Approximate values: calculated results with some random noise added.

Based on approximate HSE, the binding energy (positive if they attract) (Ga_In(0) + v_In(+1) → Ga_In–v_In(+1)) for gallium on the indium site paired with an indium monovacancy in bixbyite indium oxide (remark: the host may rearrange around Ga_In–v_In(+1); the host may rearrange around v_In(+1)) is estimated at 0.31 eV.
For the binding energy (positive if they attract) (Cu_Zn(0) + Sn_Zn(+1) → Cu_Zn–Sn_Zn(+1)) of copper on the zinc site paired with tin on the zinc site in wurtzite zinc oxide, approximate PBE0 yields about 0.80 eV.
For Zn in place of Ge or Si at the interface of Si0.5Ge0.5 on Ge(001) (1.55×10¹⁴ per cm²) (remark: the alloy is an ordered stand-in), approximate HSE gives the partition energy (inside Si0.5Ge0.5 less inside Ge) as 0.35 eV.
Our approximate HSE estimate of the transition level above valence band (0/-2) for carbon on the silicon site paired with a native oxygen interstitial in α-quartz silica (remark: C_Si–O_i(-2) is lower with its parts further apart) is about 4.7 eV.
Our approximate r2SCAN with HSE06 band edges estimate of the hole barrier for the rhodium monotelluride/gallium nitride (0001) interface (remark: this method failed its lab check) is 2.97 eV.
Question: For aluminum on the yttrium site paired with calcium on the yttrium site in bixbyite yttrium oxide (remark: the host may rearrange around Al_Y–Ca_Y(+1)), what is the transition level above valence band (+1/0) in approximate HSE? Answer: about 0.8 eV.
The approximate r2SCAN+rVV10 with HSE06 band edges hole barrier from the lower sheet into the upper for 1L-WTeS/1L-HfSeS (remark: this method failed a lab check: barrier for holes) is 0.23 eV.
Method: approximate HSE; property: migration barrier (within the (0 0 1) plane); structure: potassium interstitial migration in 4H-silicon carbide (charge state +1) (remark: r2SCAN's barrier changed by -0.42 eV from the smaller supercell to the larger, so it may not be converged in the cell's size; At the highest saddle the closed shell isn't the lowest electronic state); value: about 2.8 eV.
With approximate HSE, the segregation energy (from the interior of Ge) for the Si0.5Ge0.5/Ge(001) heterojunction with an interfacial Ge or Si atom replaced by S (1.55×10¹⁴ cm⁻²) (remark: the alloy is an ordered stand-in) is about -0.17 eV.
